Surrogate-model predictions for real and hypothetical materials.

Calculations on monoclinic Rb$_2$MoO$_3$S (C2/m) with ML-r2SCAN meta-GGA yield a hole mass of 5.5 m_e. With ML-r²SCAN+rVV10, we obtain for triclinic Si$_8$H$_9$NO$_9$Zn (P$\bar{1}$) a hole mass of 5.4 m_e. Calculations on monoclinic Si$_2$H$_6$CoO$_6$ (P2$_1$) with ML-r²SCAN+U+rVV10 yield a hole mass of 17.3 m_e. With ML-r²SCAN+U, we obtain for cubic Mn$_{15}$O$_{20}$Br$_6$ (Fm$\bar{3}$m) a hole mass of 3.6 m_e. Calculations on orthorhombic Sc$_2$(HPO$_3$)$_3$ (Pnma) with ML-r2SCAN meta-GGA yield a hole mass of 7.1 m_e. Calculations on trigonal Ho$_2$O$_2$(CN$_2$) (P$\bar{3}$m1) with ML-r2SCAN meta-GGA yield a hole mass of 2.67 m_e. With ML-r²SCAN+rVV10, we obtain for triclinic C$_{11}$H$_{13}$N$_3$O$_8$ (P$\bar{1}$) a hole mass of 13.7 m_e. With ML-r²SCAN+rVV10, we obtain for monoclinic titanium manganese tin oxide (Ti$_2$Mn$_3$SnO$_{12}$) (P2$_1$/c) a hole mass of 2.75 m_e. With ML-r2SCAN meta-GGA, we obtain for orthorhombic cesium iron neptunium nitride (CsFeNpN$_3$) (Cmce) a hole mass of 3.8 m_e. Calculations on ScNbO4 (P21/c) with ML-HSE06 hybrid DFT yield a hole mass of 2.21 m_e. With ML-r2SCAN meta-GGA, we obtain for triclinic CsPu(CO$_3$)$_2$ (P$\bar{1}$) a hole mass of 41 m_e. With ML-r2SCAN meta-GGA, we obtain for hexagonal Ca$_2$Ge$_5$N$_8$ (P6$_3$mc) a hole mass of 2.93 m_e. With ML-r2SCAN meta-GGA, we obtain for tetragonal beryllium strontium gold oxide (BeSr$_4$Au$_2$O$_8$) (I4/mmm) a hole mass of 1.66 m_e. Calculations on orthorhombic cerium scandium palladium selenide (CeScPdSe$_3$) (Cmcm) with ML-r2SCAN meta-GGA yield a hole mass of 1.51 m_e. With ML-r2SCAN meta-GGA, we obtain for orthorhombic K$_5$Ga$_2$SbO$_9$ (Imm2) a hole mass of 10.0 m_e. With ML-r2SCAN meta-GGA, we obtain for Na2(OH)Cl (P21/m) a hole mass of 6.2 m_e. With ML-r²SCAN+rVV10, we obtain for monoclinic C$_{12}$H$_{17}$NS (P2$_1$) a hole mass of 8.9 m_e. With ML-r²SCAN+rVV10, we obtain for Sr5Ta6Tc2O27 (P-1) a hole mass of 8.4 m_e. With ML-r2SCAN meta-GGA, we obtain for NaGaAs2O7 (P-1) a hole mass of 6.1 m_e. With ML-r2SCAN meta-GGA, we obtain for orthorhombic Zr$_3$SiO$_8$ (C222) a hole mass of 3.12 m_e. Calculations on rhombohedral calcium lead oxide (Ca$_7$PbO$_8$) (R3m) with ML-r²SCAN+rVV10, averaged at 300 K yield a mean hole mass of 1.12 mₑ. With ML-r2SCAN meta-GGA, we obtain for rhombohedral sodium scandium sulfide (NaScS$_2$) (R$\bar{3}$m) a hole mass of 0.77 m_e. With ML-r2SCAN meta-GGA, we obtain for trigonal rubidium cesium rhodium fluoride (RbCsRhF$_6$) (P312) a hole mass of 29.8 m_e. With ML-r²SCAN+rVV10, we obtain for rhombohedral barium tantalum sulfide (Ba$_3$Ta$_2$S$_8$) (R$\bar{3}$m) a hole mass of 0.99 m_e. Calculations on monoclinic barium neptunium tantalum oxide (Ba$_2$NpTaO$_6$) (C2/m) with ML-r2SCAN meta-GGA yield a hole mass of 6.9 m_e. Calculations on monoclinic InPO$_3$ (P2$_1$) with ML-r2SCAN meta-GGA yield a hole mass of 1.05 m_e. Calculations on Cs2VI6 (Cm) with ML-r²SCAN+U+rVV10 yield a hole mass of 1.26 m_e. Calculations on monoclinic cerium actinium nickel oxide (CeAc$_2$NiO$_6$) (C2/m) with ML-r²SCAN+U yield a hole mass of 1.52 m_e. With ML-r²SCAN+rVV10, we obtain for K2ReBr4Cl2 (C2/m) a hole mass of 2.35 m_e. Calculations on orthorhombic Fr$_3$Li$_{17}$As$_2$Au$_6$O$_{24}$ (Fdd2) with ML-r2SCAN meta-GGA yield a hole mass of 7.3 m_e. With ML-r²SCAN+U+rVV10, we obtain for monoclinic Hg$_3$VO$_2$F$_6$ (C2/m) a hole mass of 9.3 m_e. With ML-r2SCAN meta-GGA, we obtain for monoclinic yttrium ruthenium fluoride (YRuF$_6$) (C2/m) a hole mass of 21.5 m_e.